Estimated by a model fitted to DFT

Hf at a site normally held by Ti and Ag occupying one Ti site side by side in anatase TiO2 was studied in ML-predicted HSE06 (remark: shallow levels aren't counted), where its transition level above valence band (+1/0) equals 0.75 eV. Within surrogate HSE06, strontium replacing an indium atom next to interstitial iron in zinc-blende InP (remark: shallow levels aren't counted) is found to have a +1/0 thermodynamic level (from VBM) of 0.57 eV. Within ML-estimated DFT-HSE06, the complex formed by interstitial vanadium and an Al-for-Zr substitution in baddeleyite (ZrO2) is found to have an E_bind for n-type limit, EF = Ec (positive means attraction) of 0.32 eV. Mobile interstitial Ga in the +1 charge state in tetragonal SrTiO3 was studied in estimated r2SCAN, where its rate-limiting migration barrier equals 0.76 eV. Within estimated HSE06, the Be_Ga-Y_Ga pair in wurtzite GaN (P63mc) is found to have an energy released by the reaction Be_Ga(-1) + Y_Ga(0) → Be_Ga–Y_Ga(-1) of 0.2 eV. Within surrogate HSE06, an interstitial Cl atom adjacent to a single Re atom replacing Zn in zinc-blende ZnS (F-43m) is found to have a fixed-charge binding energy (q = 0) of 0.93 eV. Within surrogate r2SCAN, the +2 state of the interstitial O atom in AlN (wurtzite) is found to have an energy barrier for diffusion (excluding formation) of 2.18 eV. Within ML-estimated HSE06, a F atom at an interstitial site beside substitutional Sb on the C sublattice in 4H-SiC is found to have a neutral complex dissociation energy of 4.02 eV. Within ML-estimated HSE06, the V_Sn defect and an extra Cu atom between lattice sites side by side in rutile SnO2 is found to have a charge-neutral pair binding energy of 4.41 eV. Within ML-HSE06, O on C's site next to Te on C's site in diamond is found to have a binding energy (positive if they attract) (Fermi level at the conduction band's bottom) of 5.81 eV. A complex of a Fe_Hf substitution and a Cu_i interstitial in monoclinic HfO2 was studied in ML-predicted HSE06, where its binding energy when E_F lies at the conduction band's bottom equals 0.23 eV. Within ML-estimated HSE06, a nearest-neighbor pair of interstitial K and interstitial H in zinc-blende SiGe (F-43m) (an ordered alloy) (remark: shallow levels aren't counted) is found to have a transition level for +2/0 relative to the VBM of 0.08 eV. The nearest-neighbour configuration of the F_O substitutional defect and one Cr atom in an interstitial position in β-Ga2O3 was studied in ML-estimated HSE06, where its binding energy (positive if they attract) (F_O(+1) + Cr_i(+3) → F_O–Cr_i(+4)) equals -1.11 eV. Within ML-predicted HSE06, yttrium in place of one zinc atom beside chlorine at an oxygen site in wurtzite ZnO (P63mc) is found to have a binding energy for Cl_O(+1) + Y_Zn(+1) → Cl_O–Y_Zn(+2) of -0.66 eV. The 1NN complex of a single Zr atom replacing Si with Cr at an interstitial site in alpha-quartz SiO2 (P3221) was studied in ML-HSE06, where its binding energy associated with Zr_Si(0) + Cr_i(+1) → Zr_Si–Cr_i(+1) equals 0.35 eV. Within estimated HSE06, a complex of calcium on the molybdenum site and a silicon atom occupying a sulfur site in 2H-MoS2 is found to have a binding energy (positive if they attract) (between neutral defects) of 1.48 eV. Within surrogate HSE06, a nearest-neighbor pair of an extra, interstitial Si atom and a Ni_i interstitial in diamond cubic Si is found to have a binding energy (positive if they attract) (Ni_i(0) + Si_i(0) → Ni_i–Si_i(0)) of 0.79 eV. The first-neighbour pair formed by an extra Li atom between lattice sites and the Si_Ge substitutional defect in α-quartz GeO2 was studied in ML-HSE06 (remark: shallow levels aren't counted), where its +1/-1 level, VBM-referenced equals 4.84 eV. A complex of Zr in place of one Mg atom and a Be interstitial in rock-salt MgO was studied in ML-predicted HSE06, where its binding energy (Fermi level at the conduction band's bottom) equals 0.89 eV. Within ML-predicted HSE06, P on the Te sublattice and Hf occupying one Cd site on neighbouring sites in cubic CdTe is found to have a binding energy (positive if they attract) (Hf_Cd(+2) + P_Te(-1) → Hf_Cd–P_Te(+1)) of 0.84 eV. Within ML-estimated hybrid DFT (HSE06), Si on Ge's site next to interstitial vanadium (V, which isn't a vacancy) in diamond-cubic Ge (Fd-3m) is found to have a binding energy (positive if they attract) (Si_Ge(0) + vanadium_i(0) → Si_Ge–vanadium_i(0)) of 0.13 eV. Within ML-predicted r2SCAN, Al in interstitial configuration carrying total charge +3 in Cu2O (Pn-3m) (cuprite) is found to have a migration barrier of 0.71 eV. The first-neighbour pair formed by substitutional C on the Zr site and the P-on-O substitution in Hf0.5Zr0.5O2 in hafnia's polar orthorhombic form, with Hf and Zr in alternate (001) planes was studied in ML-estimated HSE06 (remark: shallow levels aren't counted), where its transition level above valence band (+5/+3) equals 2.21 eV. Within ML-estimated HSE06, substitutional Ga on the Zn site in the first coordination shell of Ti at a site normally held by In in InGaZnO4 (P2/m) (an ordered alloy) is found to have a neutral binding energy of -0.29 eV.